Machine-learning estimates, not calculations

When a Co (10-10) [P63/mmc]/ThN (100) [Fm-3m] stack is calculated with ML-predicted r2SCAN+rVV10, the work of separation W_sep is 2.95 J/m^2.
When a Ti (10-10) [P63/mmc]/AgYTe2 (100) [P-421m] stack is calculated with ML-predicted r2SCAN+rVV10 (remark: this method failed a lab check: work of separation), the work of separation W_sep is 2.04 J/m^2.
When an AuZn (100) [Pm-3m]/HfO2 (001) [Pbca] stack is calculated with ML-predicted r2SCAN+rVV10 (remark: this method failed a lab check: work of separation), the work of separation W_sep is 1.31 J/m^2.
When an AlInN2 (100) [Pmc21] [wurtzite (11-20)]/SiS2 (110) [Ibam] stack is calculated with ML-predicted r2SCAN+rVV10, the work of separation W_sep is 0.3 J/m^2.
We ran ML-predicted r2SCAN+rVV10 on a Ge4As2Te7 (0001) [R-3m]/ZrCoBi (110) [F-43m] stack and found that its work of separation W_sep is 1.26 J/m^2.
We ran ML-predicted r2SCAN+rVV10 on a MoB (001) [I41/amd]/ScNbO4 (110) [P2/c] stack (remark: this method failed a lab check: work of separation) and found that its work of separation W_sep is 1.16 J/m^2.
When a HfSiS (001) [P4/nmm]/TiAl (001) [P4/mmm] stack is calculated with ML-predicted r2SCAN+rVV10, the work of separation W_sep is 2.76 J/m^2.
When a Cu3Al (001) [Pmmn]/AlPO4 (0001) [P3121] stack is calculated with ML-predicted r2SCAN+rVV10 (remark: this method failed a lab check: work of separation), the work of separation W_sep is 1.53 J/m^2.
When a Ti2O (01-11) [P-3m1]/ZrC (100) [Fm-3m] stack is calculated with ML-predicted r2SCAN+rVV10, the work of separation W_sep is 2.69 J/m^2.
We ran ML-predicted r2SCAN+rVV10 on a Ra (110) [Im-3m]/PtSi (011) [Pnma] stack and found that its work of separation W_sep is 1.98 J/m^2.
We ran ML-predicted r2SCAN+rVV10 on an Al (111) [Fm-3m]/LuIr2 (111) [Fd-3m] stack and found that its work of separation W_sep is 4.14 J/m^2.
We ran ML-predicted r2SCAN+rVV10 on a PtSe2 (0001) [P-3m1]/YCo5 (0001) [P6/mmm] stack and found that its work of separation W_sep is 1.98 J/m^2.
When a MgSc2S4 (110) [Fd-3m]/SrO (100) [Fm-3m] stack is calculated with ML-predicted r2SCAN+rVV10, the work of separation W_sep is 0.85 J/m^2.
When a Hf (10-11) [P63/mmc]/NbRu (110) [P4/mmm] stack is calculated with ML-predicted r2SCAN+rVV10, the work of separation W_sep is 4.68 J/m^2.
When a NiSi (011) [Pnma]/TiAl (001) [P4/mmm] stack is calculated with ML-predicted r2SCAN+rVV10, the work of separation W_sep is 4.46 J/m^2.
We ran ML-predicted r2SCAN+rVV10 on P63/mmc Co(10-10) on Pm-3m ThRh3(110) and found that its work of separation W_sep is 4.44 J/m^2.